Provenance: each value below was estimated by a machine-learned model emulating the named method, and none was calculated or measured. Some random noise has been added.

Modelling a defect pair in SnO2 with As occupying one Sn site next to Ta at a site normally held by Sn with estimated HSE06, one finds that the binding energy (energy released when two neutral defects form a neutral pair) is 0.07 eV.
This section concerns Li occupying one In site in the first coordination shell of interstitial S in InP (F-43m) (remark: all defects neutral), whose pairwise binding energy in estimated HSE06 is 1.0 eV.
For a single Au interstitial directly beside an extra N atom between lattice sites in zinc-blende BAs, the pair binding energy (energy of the isolated neutral defects minus that of the neutral pair) expected from estimated HSE06 is 1.0 eV.
[estimated HSE06] The defect binding energy (pair and separate parts all uncharged, positive means bound) for a single Hf interstitial directly beside Bi at a site normally held by Si in 3C-SiC is 0.3 eV.
The estimated HSE06 functional places the neutral-state binding energy for Ta on the Ge sublattice and a single H interstitial on neighbouring sites in GeO2 (P3121) at about 0.8 eV.
